Predictions of a model fitted to DFT for known or invented materials (not calculations)

ML-HSE06 + spin-orbit coupling run on junction between In0.25Ga0.75As0.0625Sb0.9375 and In0.125Al0.625Ga0.25As0.1875Sb0.8125 on a (001) GaSb substrate (remark: this method failed a lab check) finished: valence band discontinuity ΔE_v (positive if higher in In0.25Ga0.75As0.0625Sb0.9375) = 0.40 eV
ML-HSE06 + spin-orbit coupling run on In0.25Ga0.75N/Al0.125Ga0.875N on ZnO(0001) (remark: this method failed a lab check) finished: valence band discontinuity ΔE_v (positive if higher in In0.25Ga0.75N) = 0.26 eV
ML-HSE06 + spin-orbit coupling run on junction between In0.375Ga0.625As0.75P0.25 and MgSTe (Te fraction 0.125) on a (110) GaAs substrate (remark: this method failed a lab check) finished: valence band discontinuity ΔE_v (positive if higher in In0.375Ga0.625As0.75P0.25) = 1.64 eV
ML-HSE06 + spin-orbit coupling run on Cd0.0625Mg0.9375S/Al0.6875Ga0.3125As0.25Sb0.75 on GaSb(001) (remark: this method failed a lab check) finished: valence band discontinuity ΔE_v (positive if higher in Cd0.0625Mg0.9375S) = -2.17 eV
ML-HSE06 + spin-orbit coupling run on junction between AlGaAs (Al fraction 0.25) and InGaP (In fraction 0.9375) on a (001) GaAs substrate (remark: this method failed a lab check) finished: valence band discontinuity ΔE_v (positive if higher in Al0.25Ga0.75As) = 0.18 eV
ML-HSE06 + spin-orbit coupling run on junction between CdSTe (Te fraction 0.625) and ZnMgTe (Zn fraction 0.375) on a (001) GaSb substrate (remark: this method failed a lab check) finished: valence band discontinuity ΔE_v (positive if higher in CdS0.375Te0.625) = 0.15 eV
ML-HSE06 + spin-orbit coupling run on MgSe0.625Te0.375/Cd0.3125Mg0.6875Se on GaSb(001) (remark: this method failed a lab check) finished: valence band discontinuity ΔE_v (positive if higher in MgSe0.625Te0.375) = 0.40 eV
ML-HSE06 + spin-orbit coupling run on In0.1875Al0.8125As0.3125P0.6875/Al0.9375Ga0.0625As0.9375Sb0.0625 on GaAs(001) (remark: this method failed a lab check) finished: valence band discontinuity ΔE_v (positive if higher in In0.1875Al0.8125As0.3125P0.6875) = -0.37 eV
ML-HSE06 + spin-orbit coupling run on junction between CdSSe (Se fraction 0.875) and AlGaAs (Al fraction 0.375) on a (001) Zn0.125Cd0.875Se substrate (remark: this method failed a lab check) finished: valence band discontinuity ΔE_v (positive if higher in CdS0.125Se0.875) = -0.90 eV
ML-HSE06 + spin-orbit coupling run on junction between In0.625Ga0.375As0.6875P0.3125 and Al0.0625Ga0.9375As0.8125P0.1875 on a (001) AlAs0.875Sb0.125 substrate (remark: this method failed a lab check) finished: valence band discontinuity ΔE_v (positive if higher in In0.625Ga0.375As0.6875P0.3125) = 0.02 eV
ML-HSE06 + spin-orbit coupling run on junction between Si and SiGe (Ge fraction 0.59375) on a (001) In0.5Al0.5As substrate (remark: this method failed a lab check) finished: valence band discontinuity ΔE_v (positive if higher in Si) = -0.28 eV
ML-HSE06 + spin-orbit coupling run on junction between GaAsSb (Sb fraction 0.5625) and AlP on a (001) InP substrate (remark: this method failed a lab check) finished: valence band discontinuity ΔE_v (positive if higher in GaAs0.4375Sb0.5625) = 1.12 eV